C24H26N4O4 (P-1), (001) surface / ML-r2SCAN / valence band maximum below the vacuum level 5.2 eV
LaCeGa10Ni (Pmmm), Ga and Ni on each other's sites, charge: 0 / ML-r2SCAN / ΔE for site exchange of a nearby atom pair 1.1 eV
Cu4NiSbO6 (C2) / ML-r²SCAN+U / effective hole mass 5 m_0
(012)-oriented BaSn3S4 surface (P21/m), from the bulk band edges / ML-HSE06 / valence band maximum below the vacuum level 4.5 eV
Sc5Pb3 on top of GaN(0001) / ML-r2SCAN / interfacial energy σ -0.1 J m-2
YCu6Zn2 (P4/mmm), (112) surface / ML-RPBE / ΔE_N (RPBE) 0.0 eV
ErPdIrGa (F-43m) / ML-r2SCAN / unscreened plasma frequency 5.7 eV
PbAl2O5 (Cmcm) / ML-r²SCANh / total (electronic + ionic) dielectric constant 15
(001)-oriented VGa2F6 surface (Pnma) / ML-r2SCAN / surface energy σ 0.2 J m-2
HgSn11N22 (P-1) / ML-r²SCAN+rVV10 / predicted electronic band gap 0.7 eV
Ba2ZnBiAs (P21/m) / ML-r²SCAN+rVV10 / effective hole mass 0.22 m_0
RhAlO3 (R32) / ML-r2SCAN / optical permittivity ε_opt 6.6